Machine-learning estimates, not calculations

Formula & Functional & Remark & Work of separation [J/m²] \\
\hline
W(111) [Pm$\bar{3}$n] grown on rhombohedral RbTbSe$_{2}$(0001) & ML-estimated r2SCAN+rVV10 & this method failed a lab check: work of separation & 0.59 \\
Pnma NaMgF3(010) on R-3m CaCN2(01-12) & ML-estimated r2SCAN+rVV10 & - & 0.94 \\
cubic LaMg(100) grown on orthorhombic RuB$_{2}$(001) & ML-estimated r2SCAN+rVV10 & - & 3.19 \\
orthorhombic Zr$_{3}$AlN(001) grown on tetragonal Bi$_{2}$O$_{2}$Se(103) & ML-estimated r2SCAN+rVV10 & this method failed a lab check: work of separation & 2.8 \\
hexagonal Hf$_{5}$Si$_{3}$(10$\bar{1}$0) grown on orthorhombic ScGe$_{2}$(021) & ML-estimated r2SCAN+rVV10 & - & 3.31 \\
cubic ScPt(111) grown on tetragonal BaTiO$_{3}$(100) & ML-estimated r2SCAN+rVV10 & this method failed a lab check: work of separation & 2.6 \\
rhombohedral PtCoO$_{2}$(0001) grown on cubic ZrIr$_{3}$(111) & ML-estimated r2SCAN+rVV10 & - & 6.3 \\
hexagonal Yb$_{3}$Si$_{5}$(10$\bar{1}$1) grown on orthorhombic ScSi(010) & ML-estimated r2SCAN+rVV10 & - & 1.63 \\
Pd(001) on VSi$_{2}$(11$\bar{2}$1) & ML-estimated r2SCAN+rVV10 & this method has passed no lab check, and failed one on pairs that react & 4.34 \\
Pm-3n Nb3Au(100) on Fd-3m LaRu2(110) & ML-estimated r2SCAN+rVV10 & - & 4.32 \\
cubic NiMnSb(100) grown on TiSi$_{2}$(001) [Fddd] & ML-estimated r2SCAN+rVV10 & - & 3.32 \\
tetragonal MoO$_{2}$(001) grown on tetragonal AcOBr(001) & ML-estimated r2SCAN+rVV10 & this method failed a lab check: work of separation & 0.35 \\